NbTeO₄ [C2, #5], C at the O position, optimal growth conditions for forming the defect by ML-r²SCAN with HSE06 band edges (remark: further charges may be stable) -> E_form (EF at midgap) 4.99 eV
CdGeAs₂ [I-42d, #122], Ge-site vacancy, optimal growth conditions for forming the defect by ML-r²SCAN with HSE06 band edges (remark: further charges may be stable) -> E_form (EF at midgap) 1.50 eV
AlTeBr [Pca2₁, #29], Sr at the Te position by an ML model of the study of a defect (r²SCAN+rVV10, against HSE06's band edges) (remark: further charges may be stable) -> ΔHf of the defect at EF = E_VBM + Eg/2 in its most favorable growth limit 3.05 eV
BaBe₂As₂ [I4/mmm, #139], native As interstitial, optimal growth conditions for forming the defect by ML-r²SCAN with HSE06 band edges (remark: further charges may be stable) -> E_form (EF at midgap) 2.83 eV
Nb3SBr7 [P3m1], Se on Br's site, in the growth that favours it most by ML-r²SCAN+rVV10 with HSE06 band edges (remark: further charges may be stable) -> E_form (EF at midgap) 0.49 eV
IrSbTe [Pbca, #61], Sb-site vacancy, optimal growth conditions for forming the defect by ML-r²SCAN with HSE06 band edges (remark: further charges may be stable) -> E_form (EF at midgap) 3.01 eV
CaPt₃O₆ [C2/m, #12], Cu at an interstitial site, optimal growth conditions for forming the defect by ML-r²SCAN with HSE06 band edges (remark: further charges may be stable) -> E_form (EF at midgap) 2.08 eV
KAlSn₅ [C2, #5], Be at the Al position, optimal growth conditions for forming the defect by ML-r²SCAN with HSE06 band edges (remark: further charges may be stable) -> E_form (EF at midgap) 0.46 eV
Al₁₆P₈I₁₃Br₁₁ [P1, #1], Fe at the I position by an ML model of the study of a defect (r²SCAN, against HSE06's band edges) (remark: further charges may be stable) -> ΔHf of the defect at EF = E_VBM + Eg/2 in its most favorable growth limit 2.35 eV
La₃ZnAlS₇ [P6₃, #173], In at the Zn position, optimal growth conditions for forming the defect by ML-r²SCAN with HSE06 band edges (remark: further charges may be stable) -> E_form (EF at midgap) 0.50 eV
AgBS₂ [I-42d, #122], Be at the B position by an ML model of the study of a defect (r²SCAN, against HSE06's band edges) (remark: further charges may be stable) -> ΔHf of the defect at EF = E_VBM + Eg/2 in its most favorable growth limit -0.39 eV
Mg₃P₂ [P4₂/nmc, #137], Co at the Mg position by an ML model of the study of a defect (r²SCAN, against HSE06's band edges, with one trapped carrier's self-interaction removed) (remark: further charges may be stable) -> ΔHf of the defect at EF = E_VBM + Eg/2 in its most favorable growth limit 1.35 eV
BeZn3S4 [P-1], Be vacancy, in the growth that favours it most by ML-r²SCAN+rVV10 with HSE06 band edges (remark: further charges may be stable) -> E_form (EF at midgap) 0.63 eV
CdZn2Se3 [Cc], Li on Zn's site by an ML model of the study of a defect (r²SCAN+rVV10, against HSE06's band edges, with one trapped carrier's self-interaction removed) (remark: further charges may be stable) -> ΔHf of the defect at EF = E_VBM + Eg/2 in its most favorable growth limit 0.11 eV
AlIn₃Sb₃As [P-43m, #215], native In interstitial, optimal growth conditions for forming the defect by ML-r²SCAN+rVV10 with HSE06 band edges (remark: further charges may be stable) -> E_form (EF at midgap) 1.65 eV
AgMg₂AlTe₄ [I-42m, #121], Sr at the Ag position, optimal growth conditions for forming the defect by ML-r²SCAN+rVV10 with HSE06 band edges (remark: further charges may be stable) -> E_form (EF at midgap) 1.77 eV
α-HfW₂O₈, N at the O position, optimal growth conditions for forming the defect by ML-r²SCAN with HSE06 band edges (remark: further charges may be stable) -> E_form (EF at midgap) 3.02 eV
Sr₅Si₃O₁₁ [P-1, #2], native Si interstitial, optimal growth conditions for forming the defect by ML-r²SCAN with HSE06 band edges (remark: further charges may be stable) -> E_form (EF at midgap) 2.81 eV
Cd₄TeS₃ [P-43m, #215], In at the Cd position, optimal growth conditions for forming the defect by ML-r²SCAN+rVV10 with HSE06 band edges (remark: further charges may be stable) -> E_form (EF at midgap) -0.42 eV
SnHO₄ [Cm, #8], Ag at an interstitial site by an ML model of the study of a defect (r²SCAN, against HSE06's band edges) (remark: further charges may be stable) -> ΔHf of the defect at EF = E_VBM + Eg/2 in its most favorable growth limit 1.32 eV
InSb [F-43m], Sn on In's site, in the growth that favours it most by ML-r²SCAN+rVV10 with HSE06 band edges (remark: further charges may be stable) -> E_form (EF at midgap) 0.05 eV
Sr₂GaNbO₆ [P42₁2, #90], Sn at the Ga position, optimal growth conditions for forming the defect by ML-r²SCAN with HSE06 band edges (remark: further charges may be stable) -> E_form (EF at midgap) -0.55 eV
NaCr₃S₅ [C2/m, #12], P at the Cr position, optimal growth conditions for forming the defect by ML-r²SCAN+rVV10 with HSE06 band edges (remark: further charges may be stable) -> E_form (EF at midgap) 1.44 eV
Ag2HgSiS4 [I-42m], Hg vacancy, in the growth that favours it most by ML-r²SCAN with HSE06 band edges (remark: further charges may be stable) -> E_form (EF at midgap) 0.93 eV